Estimates, from a fitted model

# ML-estimated bulk modulus [GPa]; ML-estimated thermal conductivity k [W/(m K)]; ML-estimated volume per atom [Å³ per atom]
Ni3B2 = 230 26 8.55
Co2O2Yb = 140 3.6 11.61
LaHIr2 = 140 10 16.07
Hf0.94Zr0.06 = 110 22 22.4
Sn3Zr5Mg = 100 8 21.9
HgMo2Se4 = 62 2.5 22.1
NdTbO3 (C2/m) = 150 2.1 14.80
BaAs (Pm-3m) = 36 1.4 35.7
NbGe = 170 16 16.62
YbCaSi4N7 = 180 10 11.22
GdCaO3 = 110 3.7 14.40
As6S10Se3 = 13 1.9 24.6
Cr3NdK3O12 = 35 1.7 16.35
Bi4Sc5Te2 = 54 11 26.6
Sr13N2 = 15 7.2 46.3
Zr2.94Hf0.06N1.1 = 150 10 17.62
Rh2AlC = 220 26 11.89
Sc5Co6O15 = 200 6.7 10.12
MnPPd = 110 6.2 14.46
Ge2Pd = 120 25 16.96
YCs2O2F2 = 42 1.3 21.0
W2Ni2CaSr3O12 = 150 2.3 12.10
KNa3Pt2S6 = 36 1.4 21.7
Ta0.05Nb4.72Te4 = 80 4.5 21.8
Li0.1Co0.9O = 170 5.7 9.53
Al1.99Co0.01O3 = 250 27 8.56
AuSF = 29 1.7 18.79
SmCu4Si (Cmmm) = 110 24 14.94
PbTi2O = 120 10 15.48
Dy2Ge5Pd3 = 120 10 17.97
Fe2InO4 = 160 7.2 11.73
NaTiGe2O6 = 90 3.6 12.04